{"formula": "a-Ge-Ti-O (cation ratio Ge:Ti = 64:36)", "xc": "ML-r²SCAN+rVV10", "remark": "a learned potential made the glass", "E [GPa]": 59}